# Predictions of a model fitted to DFT (not first-principles results)

crystal	space group	system	method	remark	result
CaPdZn	P-62m	(11-20) surface	ML-DFT-r2SCAN	-	work function Φ 3.16 eV
InGaN₂ (110) [wurtzite (10-10)]/cubic La₂O₃ (110) interface	-	-	ML-r2SCAN+rVV10 with HSE06 band edges	-	VBO (film − the substrate) 1.34 eV
TaO₂ (100)/hexagonal CdS (0001)A	-	-	ML-r2SCAN+rVV10 with HSE06 band edges	this method failed a lab check	n-type Schottky barrier height -0.09 eV
Ag₃Sn–GaN (000-1) interface	-	-	ML-DFT-r2SCAN	-	γ_int 1.32 J m⁻²
Ti(SO₃)₂ (titanium(IV) sulfite)	P-1	-	ML-DFT-r2SCAN	-	low-frequency dielectric constant 13.6
Sc₃TiGa₁₂	P4/mmm	-	ML-DFT-r2SCAN	-	Drude plasma frequency 5.71 eV
Ag₃VTe₄	P-43m	-	ML-DFT-r2SCAN	-	effective mass of holes 0.56 mₑ
ZrO₂/Hf₃Tl interface, with 4.5 interfacial O atoms per nm²	-	-	ML-DFT-r2SCAN	a learned potential made the glass; this method failed a lab check	effective work function (EWF) 3.59 eV
ZrTa₃Ru₄	Pmmm	-	ML-DFT-r2SCAN	-	Drude plasma frequency 4.74 eV
Na₂PaSe₃	C2/m	-	ML-DFT-r2SCAN	-	electronic part of the relative permittivity at the r²SCAN level 5.31
P21/m PbTi3O7(100) on Cc Cu2GeS3(010)	-	-	ML-r2SCAN+rVV10	this method failed a lab check	work per unit area to separate the interface into two free surfaces 0.77 J m⁻²
non-crystalline Al₂₅.₅Si₁₀Sr₃.₁O₆₁.₄	-	-	ML-r2SCAN+rVV10	a learned potential made the glass	density 3.01 g/cm^3
Ti₂Ir₂BiAs	Pm	Te(As) center, in the growth that favours it most	ML-r2SCAN with HSE06 band edges	further charges may be stable	formation energy (EF = Eg/2) 0.15 eV
NaCaSbTe₃	Cm	-	ML-DFT-r2SCAN	-	estimated band-gap energy 1.12 eV
LuBO3	R-3c	-	ML-r2SCAN and HSE06	-	low-frequency dielectric constant 10.9
HfO₂/Zn₃Rh interface	-	-	ML-DFT-r2SCAN	a learned potential made the glass	unrelaxed Wad 1.14 J m⁻²
K2GeTe3O12	R-3m	O vacancy	ML-r2SCAN with HSE06 band edges	further charges may be stable	E(+1/0) - E_VBM 2.11 eV
amorphous iron-phosphorus (71 at.% Fe and 29 at.% P)	-	-	ML-DFT-r2SCAN	a learned potential made the glass	density 6.90 g/cm^3
non-crystalline Mg₂₃Si₁₈O₅₉	-	-	ML-DFT-r2SCAN	a learned potential made the glass	estimated gap with tail states 4.21 eV
KPb₂IO₆	P2₁/c	-	ML-DFT-r2SCAN	-	electron effective mass m* 1.27 mₑ
HfC–InAs (110) interface	-	-	ML-DFT-r2SCAN	-	γ_int 0.76 J m⁻²
non-crystalline Zn₁₆.₄Sn₁₆Ga₇.₆O₅₉.₉	-	-	ML-r2SCAN+rVV10	a learned potential made the glass	density 6.07 g/cm^3
Bi6TiO8(PO4)2	C2	-	ML-r2SCANh	-	formation enthalpy -1.95 eV atom⁻¹
Nd (0001)/Bi₄Te₃ (10-11), coincidence cell 2	-	-	ML-r2SCAN+rVV10 with HSE06 band edges	this method failed a lab check; 4f levels left out	n-type Schottky barrier height -0.02 eV
Mg₂TiNbO₆	P1	-	ML-r2SCAN+U	without LO-TO splitting	maximum zone-center phonon frequency (no LO-TO splitting) 744 cm-1
Y₂Mg₃Al₂	C2/m	-	ML-DFT-r2SCAN	-	estimated band-gap energy 0.00 eV
NH4Sn(HAsO4)F	Pnma	-	ML-r2SCAN+rVV10	-	formation enthalpy -1.20 eV atom⁻¹
non-crystalline Hf₁₇.₉Y₁₃.₅La₅.₁O₆₃.₆	-	-	ML-r2SCAN+rVV10	a learned potential made the glass	Young's modulus 122 GPa
(Be,Mo)Ox-inserted amorphous SiO₂/HfO₂ (inserted cations: 75% Be, 25% Mo)	-	-	ML-DFT-r2SCAN	a learned potential made the glass; this method failed a lab check; the HfO2 is largely crystalline	ΔVt 0.077 V
Rb₂IrF₆	P-3m1	-	ML-DFT-r2SCAN	without LO-TO splitting	maximum zone-center phonon frequency (no LO-TO splitting) 596 cm-1
(1 0 0) Fe₃As₂ surface	P4/mbm	-	ML-DFT-PBEsol	-	surface energy per unit area 1.11 J m⁻²
BL RhTeCl	-	-	ML-r2SCAN+rVV10	this method failed a lab check	energy per unit area required to separate the layers 0.290 J m⁻²